According to ML-HSE, a boron vacancy defect in B2GaN3 (Cmc21) (remark: further charges may be stable) has an E(0/-1) - E_VBM of 1.35 eV. According to ML-r²SCAN+rVV10 with HSE06 band edges, B on Si's site in Rb2Si2S5 (C2/c) (remark: further charges may be stable) has an E(0/-1) - E_VBM of 1.46 eV. At the ML-HSE level, an aluminum dopant on a silicon site in SiGeS4 (P-1) (remark: further charges may be stable) shows an E(0/-1) - E_VBM of 0.76 eV. According to ML-r²SCAN with HSE06 band edges, a tin vacancy defect in ScCuSn (F-43m) (remark: further charges may be stable) has an E(0/-1) - E_VBM of 0.08 eV. At the ML-DD-RSH-CAM level, a nitrogen dopant on a selenium site in TeSe (P1) (remark: further charges may be stable) shows an E(0/-1) - E_VBM of 0.27 eV. According to ML-r²SCAN with HSE06 band edges, a carbon dopant on a nitrogen site in magnesium germanium nitride (MgGeN2) (Pna21) (remark: further charges may be stable) has an E(0/-1) - E_VBM of 2.02 eV. At the ML-HSE level, interstitial O in Ba6RuO8 (Fm-3m) (remark: further charges may be stable) shows an E(0/-1) - E_VBM of 0.84 eV. At the ML-HSE level, a selenium interstitial in MgSi2Se5 (P-1) (remark: further charges may be stable) shows an E(0/-1) - E_VBM of 2.03 eV. At the ML-HSE level, arsenic on the gallium site in famatinite-type Ga3AlAs4 (remark: further charges may be stable) shows an E(0/-1) - E_VBM of 1.78 eV. According to ML-HSE, an arsenic vacancy defect in MgSiAsP (Cc) (remark: further charges may be stable) has an E(0/-1) - E_VBM of 1.19 eV. At the ML-HSE level, indium on the sulfur site in NaInSeS (I212121) (remark: further charges may be stable) shows an E(0/-1) - E_VBM of 2.20 eV. At the ML-r²SCAN+rVV10 with HSE06 band edges level, a gallium vacancy defect in gallium monosulfide (GaS) (R3m) (remark: further charges may be stable) shows an E(0/-1) - E_VBM of 0.22 eV. According to ML-r²SCAN+rVV10 with HSE06 band edges, a scandium dopant on a gallium site in K6Na3GaSb4 (P63/mmc) (remark: further charges may be stable) has an E(0/-1) - E_VBM of 1.53 eV. At the ML-r²SCAN with HSE06 band edges level, a fluorine interstitial in Zr2Ti3Sn5F30 (P21/m) (remark: further charges may be stable) shows an E(0/-1) - E_VBM of 1.44 eV. At the ML-DD-RSH-CAM level, an aluminum dopant on a silicon site in SiSeS (C2/m) (remark: further charges may be stable) shows an E(0/-1) - E_VBM of 1.16 eV. According to ML-r²SCAN+rVV10 with HSE06 band edges, a ruthenium dopant on a scandium site in scandium monoantimonide (ScSb) (F-43m) (remark: further charges may be stable) has an E(0/-1) - E_VBM of 1.03 eV.